formula & theory & remark & ε(0) \\
\hline
(SiO$_{2}$)$_{0.734}$(Li$_{2}$O)$_{0.19}$(P$_{2}$O$_{5}$)$_{0.076}$ glass & ML-r2SCAN & a learned potential made the glass & 5.1 \\
Ge$_{49}$As$_{17}$Te$_{34}$ glass (at.%) & ML-r2SCAN & a learned potential made the glass & 27 \\
Si$_{0.92}$Ca$_{0.08}$O$_{0.557}$N$_{0.909}$ glass & ML-r2SCAN & a learned potential made the glass & 8 \\
amorphous Fe82Zn18 oxynitride with 74% N & ML-r2SCAN & a learned potential made the glass & 17 \\
(TiO$_{2}$)$_{0.898}$(Al$_{2}$O$_{3}$)$_{0.07}$(SiO$_{2}$)$_{0.032}$ glass & ML-r2SCAN & a learned potential made the glass & 26 \\
(B$_{2}$O$_{3}$)$_{0.58}$(Al$_{2}$O$_{3}$)$_{0.24}$(P$_{2}$O$_{5}$)$_{0.18}$ glass & ML-r2SCAN & a learned potential made the glass & 4.1 \\
amorphous Zr92Sc8 oxide & ML-r2SCAN & a learned potential made the glass & 24 \\
amorphous Al91Ca6B3 oxynitride with 7% N & ML-r2SCAN & a learned potential made the glass & 9 \\